Estimates for ideal, clean interfaces

{"compound": "Pm-3m LaMg(100) on P42/mnm V8N(110)", "method": "estimated r²SCAN+rVV10", "work of separation (WoS) [J m-2]": 2.7}
{"compound": "P6/mmm LaGa2(10-12) on Pm-3m ScPd3(100)", "method": "estimated r²SCAN+rVV10", "work of separation (WoS) [J m-2]": 2.9}
{"compound": "Pnma Ca2GeO4(010) on Fd-3m CoCr2O4(111)", "method": "estimated r²SCAN+rVV10", "work of separation (WoS) [J m-2]": 1.9}
{"compound": "Ta4N5(100)/TmAu(100) interface", "method": "estimated r²SCAN+rVV10", "work of separation (WoS) [J m-2]": 3.3}
{"compound": "Mo(110) on top of Sn-terminated Zr2SnC(0001)", "method": "estimated r²SCAN+rVV10", "remark": "this method has passed no lab check, and failed one on pairs that react", "interfacial cleavage energy [J m-2]": 3.6}
{"compound": "Sr(001) on top of KBr(110)", "method": "estimated r²SCAN+rVV10", "remark": "this method failed a lab check: a work of adhesion's change between two substrates", "interfacial cleavage energy [J m-2]": 0.3}
{"compound": "Mo2N(001)/Mg(10-11) interface", "method": "estimated r²SCAN+rVV10", "work of separation (WoS) [J m-2]": 2.6}
{"compound": "R-3m Sr2NBr(10-11) on Immm Na2PtO2(011)", "method": "estimated r²SCAN+rVV10", "work of separation (WoS) [J m-2]": 0.4}
{"compound": "NiSb(10-10)/body-centered cubic W(100) interface", "method": "estimated r²SCAN+rVV10", "work of separation (WoS) [J m-2]": 3.2}
{"compound": "Co(0001) on top of MgCO3(10−14)", "method": "estimated r²SCAN+rVV10", "remark": "this method failed a lab check: a work of adhesion's change between two substrates", "interfacial cleavage energy [J m-2]": 0.5}
{"compound": "TmTl(111)/Hf2Ge(112) interface", "method": "estimated r²SCAN+rVV10", "work of separation (WoS) [J m-2]": 2.9}
{"compound": "P63/mmc Co(0001) on Cmcm Y3Ge4(001)", "method": "estimated r²SCAN+rVV10", "work of separation (WoS) [J m-2]": 2.8}